Machine-learning estimates for real and hypothetical materials

## orthorhombic SrGe6ON8(110) surface (Imm2, no. 44), from the bulk band edges
ML-HSE06 hybrid DFT results
ionization potential: 6.48 eV

## monoclinic Ta3Na2I6F3 (P21, no. 4)
ML-r2SCAN meta-GGA results
electron band mass: 6.7 mₑ

## monoclinic Hg3Al2BeCs4S9 (P21, no. 4)
ML-r²SCAN+rVV10 results
ΔEf: -1.10 eV per atom

## Fe(110) on WO3(001) (monoclinic tungsten trioxide structure)
ML-r²SCAN+rVV10 with HSE06 band edges results
n-type Schottky barrier height: 0.09 eV

## crystalline WScC2 on amorphous Al2O3
ML-r2SCAN meta-GGA results
remark: a learned potential made the glass
W_sep (unrelaxed): 1.78 J/m²

## HoRh2 (Fd-3m), (111) surface
ML-r2SCAN meta-GGA results
work function: 3.02 eV

## orthorhombic Ti3GeO8 (C222, no. 21), magnesium at the titanium position, in the growth that favours it most
ML-r²SCAN with HSE06 band edges results
remark: further charges may be stable
formation energy with the Fermi level at midgap: 1.60 eV

## PtS2 (Cmm2)
ML-r²SCAN+rVV10 results
remark: without LO-TO splitting
highest phonon wavenumber at q = 0 (without LO–TO splitting): 387 cm⁻¹

## Ca2O2Ga (Immm), (310) surface
ML-r2SCAN meta-GGA results
work function: 2.64 eV

## amorphous P66B30Cr4
ML-r2SCAN meta-GGA results
remark: a learned potential made the glass
energy of formation ΔEf: -0.11 eV per atom

## tetragonal Al5CuNi4(101) surface (P4/mmm, no. 123)
ML-r2SCAN meta-GGA results
work function: 4.51 eV

## amorphous Si0.54Y0.25Ti0.21OxNy (N/(N+O) = 0.08)
ML-HSE06 hybrid DFT results
remark: a learned potential made the glass
estimated band gap (tail states included): 3.98 eV